Surrogate-model predictions

monoclinic HfO2 (P21/c), vacant Hf site paired with a N interstitial
functional: estimated HSE06
remark: shallow levels aren't counted
ε(-5/-7) referenced to the valence band edge: 4.33 eV

α-quartz SiO2, vacancy of Si next to interstitial H
functional: ML-predicted HSE06
remark: shallow levels aren't counted
0/-1 charge-state transition energy above the VBM: 3.12 eV